Estimates, from a fitted model

IIRC the ML-estimated highest phonon frequency ω_max of Bi2.15La1.85Ti3S12 (Aea2) is around 391 cm⁻¹.
IIRC the ML-estimated highest phonon frequency ω_max of Cd2Sm2GeSe7 (P-421m) is around 304 cm⁻¹.